To the reader: each result here is what a machine-learned model estimates the named functional would give, not a calculation or measurement. Some random noise has been added.

In the ML-estimated r²SCAN description of a film of Rh(111) on Ta-terminated tungsten carbide-structured TaN(0001) with hydrogen at 0.44 monolayer coverage at the interface (remark: not checked against measurements), the work of adhesion (energy per area to part the interface into relaxed surfaces, leaving the impurity where the energy is lower) is 3.90 J m-2.
Density functional theory with ML-estimated r²SCAN puts the interfacial work of separation (both surfaces relaxed, impurity retained by the one that binds it more strongly) for the Ag(111)/Ti-terminated Ti<sub>5</sub>Si<sub>3</sub>(10-11) interface with 2/3 ML of chromium (remark: not checked against measurements) at 2.16 J m-2.
Modelling an overlayer of Mo(110) on BaO-terminated BaTiO<sub>3</sub>(001) with an amount of manganese equivalent to 1/3 ML at the buried interface (remark: this method failed a lab check: a work of adhesion's change between two substrates) with ML-estimated r2SCAN+rVV10, one finds that the relaxed work of separation is 1.87 J m-2.
The relaxed separation energy per unit area that ML-estimated r2SCAN+rVV10 assigns to the TiN(001)/TiSi-terminated Ti<sub>5</sub>Si<sub>3</sub>(0001) stack with oxygen at an areal density of 6.3 nm^-2 between the layers (remark: this method has passed no lab check, and failed one on pairs that react) is 1.25 J m-2.
